# Neural-network predictions for known or invented materials (not calculations)

* Fm-3m CaO (100)/I-42d AgInS2 (110) interface: ML-r²SCAN+rVV10 with HSE06 band edges valence offset (film less substrate) -1.01 eV
* Fm-3m NaCl(100) on Fm-3m YN(100), fit 2: ML-r²SCAN+rVV10 with HSE06 band edges valence offset (film less substrate) -3.87 eV
* I-42d CdSiAs2(110) on Fm-3m LiI(110), fit 2: ML-r²SCAN+rVV10 with HSE06 band edges valence offset (film less substrate) 1.53 eV
* P6_3/mmc InGaO3 (11-20)/Fm-3m ThO2 (111) interface, fit 3: ML-r²SCAN+rVV10 with HSE06 band edges valence offset (film less substrate) -0.11 eV
* Pm-3m BaZrO3 (100)/I-42d AgGaS2 (101) interface: ML-r²SCAN+rVV10 with HSE06 band edges valence offset (film less substrate) -1.50 eV
* C2/m Y2Si2O7(110) on R-3 NiTiO3(10-11): ML-r²SCAN+rVV10 with HSE06 band edges valence offset (film less substrate) -0.85 eV
* Pnma MoO3(100) on R-3 ZnSnF6(01-12): ML-r²SCAN+rVV10 with HSE06 band edges valence offset (film less substrate) 2.10 eV
* P2_12_12_1 BeO2H2 (001)/I-42d CuInTe2 (001) interface: ML-r²SCAN+rVV10 with HSE06 band edges valence offset (film less substrate) -4.09 eV